Estimated by a model fitted to DFT

ML-r2SCAN gives Te in interstitial configuration, q = -2 in α-Al2O3 a kinetic barrier to long-range diffusion of 1.97 eV.
ML-predicted r2SCAN predicts that As(i), q = +3 in Si (diamond-cubic) has a migration energy of 1.36 eV.
surrogate HSE06 gives interstitial Cd diffusion in HfSiO4 [I41/amd] (zircon-type, charge 0) a rate-limiting migration barrier of 0.4 eV.
surrogate HSE06 gives Be migration by the interstitial mechanism in BN [F-43m] (zinc-blende, charge +2) a migration barrier of 1.84 eV.
ML-estimated r2SCAN predicts that Si_int in the +4 charge state in rhombohedral YOF has a diffusion barrier of 2.18 eV.
ML-predicted r2SCAN predicts that the +3 state of B atom at an interstitial site in C (diamond-cubic) has a rate-limiting migration barrier of 1.28 eV.
surrogate r2SCAN gives Hf(C) diffusing via V(C) in charge state +2 in 3C-SiC a long-range migration barrier of 4.83 eV.
estimated r2SCAN predicts that lithium migration by the vacancy mechanism in Y2O3 [Ia-3] (bixbyite, on Y's site, paired with a vacancy of Y, charge -5) has a rate-limiting migration barrier of 1.97 eV.